Machine-learning estimates, not calculations

Crystal	Space group	Case	Theory	Remark	Result
2H-WS2	P63/mmc	Mg on W's site next to Mg on W's site	estimated HSE06	shallow levels aren't counted	(-1/-2) CTL above the VBM 0.76 eV
molybdenite (molybdenum disulphide)	No. 194	antimony–sodium complex (Sb_Mo–Na_i)	estimated HSE06	-	binding energy E_b (positive = bound) for neutral pair from neutral constituents 1.88 eV
m-hafnia	-	silver–hafnium complex (Ag_Hf–Hf_O)	surrogate HSE06	-	binding energy E_b (positive = bound) for Ag_Hf′′′ + Hf_O^{×} → (Ag_Hf–Hf_O)′′′ 1.66 eV
diamond-cubic Ge	Fd-3m	Hf on Ge's site next to N on Ge's site	ML-HSE06	shallow levels aren't counted	(0/-1) CTL below the CBM 0.48 eV
wurtzite aluminum nitride	No. 186	zinc–zirconium complex (Zn_Al–Zr_Al)	estimated HSE06	shallow levels aren't counted	(+1/0) CTL above the VBM 0.4 eV
zinc-blende indium(III) phosphide	-	aluminum hopping between interstitial positions, triply positive	ML-estimated r²SCAN	-	migration barrier 1.47 eV
cubic diamond (carbon)	-	boron–tungsten complex (B_C–W_C)	ML-estimated HSE06	shallow levels aren't counted	(0/-1) CTL below the CBM 0.48 eV
ZB gallium(III) arsenide	-	phosphorus–zinc complex (P_Ga–Zn_Ga)	estimated HSE06	-	binding energy E_b (positive = bound) for P_Ga^{••} + Zn_Ga′ → (P_Ga–Zn_Ga)^{•} 0.62 eV